- Ni2 S3 Sn1 (P-3m1): ML-DFT (r2SCAN) resistivity scaling figure of merit ρλ for the best axis 31.7 ×10⁻¹⁶ Ω m²